Compound & Theory & Remark & Formation energy [eV/atom] \\
\hline
amorphous arsenic-antimony-tellurium-selenium (33 at.% As, 11 at.% Sb, 29 at.% Te and 27 at.% Se) & ML-r2SCAN+rVV10 & a learned potential made the glass & 0.0 \\
amorphous germanium-tellurium (37 at.% Ge and 63 at.% Te) & ML-r2SCAN+rVV10 & a learned potential made the glass & 0.1 \\
amorphous germanium-arsenic-tellurium (15 at.% Ge, 16 at.% As and 69 at.% Te) & ML-r2SCAN+rVV10 & a learned potential made the glass & 0.1 \\
amorphous Ge39Al34Zr27 oxide & ML-r2SCAN+rVV10 & a learned potential made the glass & -2.7 \\
cobalt-iron-tantalum-boron metallic glass (40 at.% Co, 23 at.% Fe, 7 at.% Ta and 30 at.% B) & ML-r2SCAN & a learned potential made the glass & -0.1 \\
amorphous Ge33Se60S7 & ML-r2SCAN+rVV10 & a learned potential made the glass & -0.2 \\
a-Zn-Hf-Al-O (cation ratio Zn:Hf:Al = 44:36:20) & ML-r2SCAN+rVV10 & a learned potential made the glass & -2.8 \\
a-Hf-Ti-Sc-O (cation ratio Hf:Ti:Sc = 67:23:10) & ML-r2SCAN+rVV10 & a learned potential made the glass & -3.7 \\
a-Nb-Si-Zr-O (cation ratio Nb:Si:Zr = 50:32:18) & ML-r2SCAN+rVV10 & a learned potential made the glass & -3.0 \\
amorphous Mg68Co32 oxide & ML-r2SCAN+rVV10 & a learned potential made the glass & -2.5 \\
a-La-Zr-Hf-O (cation ratio La:Zr:Hf = 62:29:9) & ML-r2SCAN+rVV10 & a learned potential made the glass & -3.7 \\
a-La-Mg-Hf-Zr-O (cation ratio La:Mg:Hf:Zr = 47:28:19:6) & ML-r2SCAN+rVV10 & a learned potential made the glass & -3.5 \\